# Neural-network predictions

Compound	Theory	Remark	Formation energy relative to the pure elements [eV per atom]
glassy Hf0.64Sc0.26Si0.1O0.748N0.748	ML-r2SCAN+rVV10	a learned potential made the glass	-2.65
non-crystalline Ca71Ta19Ni10	ML-r2SCAN	a learned potential made the glass	0.18
glassy Ag21Si31Te48	ML-r2SCAN+rVV10	a learned potential made the glass	0.07
glassy Y55C33H12 (2.149 g/cm3)	ML-r2SCAN+rVV10	a learned potential made the glass	-0.24
glassy 50Ta2O5·39Y2O3·11Lu2O3	ML-r2SCAN+rVV10	a learned potential made the glass	-3.45
glassy Si0.48Al0.27Li0.13B0.12O0.675N0.623	ML-r2SCAN+rVV10	a learned potential made the glass	-2.00
amorphous W33H67 at 1.882 g/cm³	ML-r2SCAN+rVV10	a learned potential made the glass	0.17
glassy 45Ga2O3·34In2O3·21Al2O3	ML-r2SCAN+rVV10	a learned potential made the glass	-2.18
glassy 44.4GeO2·44.4ZrO2·11.1La2O3	ML-r2SCAN+rVV10	a learned potential made the glass	-2.94
amorphous Sb33As23Te44	ML-r2SCAN+rVV10	a learned potential made the glass	0.06
amorphous Zr44Cu12Ni26Ta18	ML-r2SCAN	a learned potential made the glass	-0.09
amorphous B59C38H3 at 2.821 g/cm³	ML-r2SCAN+rVV10	a learned potential made the glass	0.37
glassy 41.5Al2O3·46.2SiO2·12.3La2O3	ML-r2SCAN+rVV10	a learned potential made the glass	-3.24
glassy Al0.75Si0.16Y0.09O0.647N0.622	ML-r2SCAN+rVV10	a learned potential made the glass	-2.27
amorphous Si76Al15Na9 oxide	ML-r2SCAN+rVV10	a learned potential made the glass	-2.97
glassy B0.56Si0.44O1.047N0.449	ML-r2SCAN+rVV10	a learned potential made the glass	-2.13